Approximate values from a learned model for materials that may not exist (not first-principles results):

| Compound | Symmetry | System | Functional | Remark | Transition level below conduction band (+1/0) [eV] |
|---|---|---|---|---|---|
| ScNiSb | F-43m | W substitutional on Sb (W_Sb) | ML-HSE06 | further charges may be stable | 0.28 |
| LaZn3N3 | P63/mmc | Zr substitutional on La (Zr_La) | ML-HSE06 | further charges may be stable | 0.00 |
| Rb4UO5 | I4/m | H in an interstitial position (H_i) | ML-HSE06 | further charges may be stable | 1.61 |
| CaAs2Se4 | C2/c | Ca on As's site | ML-r²SCAN+rVV10 with HSE06 band edges | further charges may be stable | 1.22 |
| Sr(NO3)2 | Pa-3 | La on Sr's site | ML-DD-RSH-CAM | further charges may be stable | 2.42 |
| Ba4AgAlO6 | Cmcm | Al vacancy | ML-r²SCAN with HSE06 band edges | further charges may be stable | 3.10 |
| In6Se7 | P21/m | F substitutional on Se (F_Se) | ML-HSE06 | further charges may be stable | 0.00 |
| Lu2Ti2VSbO11 | C2/c | Ti vacancy | ML-r²SCAN with HSE06 band edges | further charges may be stable | 2.48 |
| BaSc2Si3O10 | P21/m | Zr substitutional on Sc (Zr_Sc) | ML-HSE06 | further charges may be stable | 1.32 |
| CuSc2B4O10 | P21/c | interstitial H | ML-HSE06 | further charges may be stable | 1.13 |
| Mg3ZnO4 | Pm-3m | N substitutional on O (N_O) | ML-r²SCAN with HSE06 band edges | further charges may be stable | 3.55 |
| AgHg2AlSe4 | I-42m | La on Hg's site | ML-HSE06 | further charges may be stable | 0.00 |